1. P-42m AgIn5Se8(001)/F-43m InAs(110) heterostructure: ML-r2SCAN+rVV10 with HSE06 band edges valence offset (film less substrate) -0.6 eV